Calculated results with some random noise added

formula; space group; case; functional; remark; result
GaN; P63mc; P migration by the interstitial mechanism, wurtzite, charge +3; approximate HSE06; -; migration barrier in the (0 0 1) plane 0.57 eV
CuAu-type In0.5Ga0.5As; -; gallium-site vacancy, an ordered alloy; approximate HSE06; v_Ga can rearrange into a lower defect; charge-state transition level (3-/2-) referenced to the VBM 0.42 eV
β-gallium oxide; #12; vacancy-assisted diffusion of substitutional yttrium on gallium sites, -3 charge state; approximate r²SCAN; "r2SCAN's barrier changed by +0.34 eV from the smaller supercell to the larger, so it may not be converged in the cell's size; In r2SCAN a form with the empty site further from the guest, or the host further rearranged, lies up to 0.2 eV below the lowest compact form"; barrier to migration in the [0 1 0] direction 1.89 eV
diamond cubic Si; Fd-3m; Au on Si's site next to interstitial H; approximate HSE06; -; charge-state transition level (2-/-) referenced to the VBM 1.22 eV